Estimated by a model fitted to DFT

formula, space group, system, method, remark, result
hexagonal BN, -, "ruthenium hopping between interstitial positions, doubly positive", ML-r2SCAN, -, migration barrier 0.62 eV
wurtzite ZnO, P63mc, Ca on Zn's site next to Si on O's site, ML-estimated HSE06, -, "association energy (Ca_Zn^{0} + Si_O^{0} → (Ca_Zn-Si_O)^{0}, energy released on pairing) -0.3 eV"
GaN, -, boron-sodium pair (B_Ga–Na_Ga), ML-HSE06, -, "association energy (neutral pair from neutral constituents, energy released on pairing) 0.88 eV"
wurtzite AlN, P63mc, C on Al's site next to Zr on Al's site, ML-predicted HSE06, -, "association energy (C_Al^{-2} + Zr_Al^{0} → (C_Al-Zr_Al)^{-2}, energy released on pairing) 2.42 eV"
baddeleyite-type HfO2, -, hafnium-manganese pair (Hf_O–Mn_Hf), surrogate HSE06, shallow levels aren't counted, (-1/-2) defect level above the top of the valence band 4.55 eV
molybdenite (MoS2), "P6_3/mmc, No. 194", silver-vacancy pair (Ag_Mo–v_Mo), ML-predicted HSE06, -, "association energy (Ag_Mo^{-1} + v_Mo^{-1} → (Ag_Mo-v_Mo)^{-2}, energy released on pairing) 1.43 eV"
HfZrO4, "Pc, No. 7", "magnesium-copper pair (Mg_Hf–Cu_i), chemically ordered alloy", ML-HSE06, -, "association energy (Fermi level at the host's own trapped hole's level, energy released on pairing) 0.27 eV"
cubic BAs, -, vacancy-fluorine pair (v_As–F_i), surrogate HSE06, -, "association energy (v_As^{+1} + F_i^{+1} → (v_As-F_i)^{+2}, energy released on pairing) 2.36 eV"
zinc-blende AlAs, F-43m, Mo on Al's site next to a vacancy of Al, ML-predicted HSE06, shallow levels aren't counted, (-1/-2) defect level above the top of the valence band 1.35 eV
La2O3, P-3m1, "Pd migration by the interstitial mechanism, hexagonal, charge +1", ML-r2SCAN, -, migration barrier 0.78 eV
monoclinic ZrO2, "P2_1/c, No. 14", calcium-iron pair (Ca_Zr–Fe_i), ML-estimated HSE06, shallow levels aren't counted, (+1/0) defect level above the top of the valence band 2.17 eV
theta-Al2O3, -, phosphorus-tin pair (P_O–Sn_Al), surrogate HSE06, shallow levels aren't counted, (+2/+1) defect level above the top of the valence band 1.7 eV